Surrogate-model predictions

## monoclinic hafnium oxide (space group P2₁/c), (Ba_Hf + Feᵢ) complex
ML-predicted HSE06 hybrid DFT results
remark: shallow levels aren't counted
transition level above valence band (+4/+2): 0.42 eV

## 4H-silicon carbide (space group P6₃mc), (In_C + P_Si) complex
ML-HSE06 hybrid DFT results
remark: shallow levels aren't counted
transition level above valence band (+1/0): 1.09 eV

## alpha-alumina, (V_Al + Oᵢ) complex
ML-predicted HSE06 hybrid DFT results
remark: shallow levels aren't counted
transition level above valence band (+1/0): 1.24 eV

## monoclinic zirconia, (Si_Zr + Naᵢ) complex
ML-HSE06 hybrid DFT results
remark: shallow levels aren't counted
transition level above valence band (+1/-1): 4.58 eV